Q: What does ML-DFT-r2SCAN give for V(Rh)[0] in tetragonal Si5Tc5GeRh2 [I4/mmm] (Rh-rich)?
A: The ΔE_f is 1.63 eV.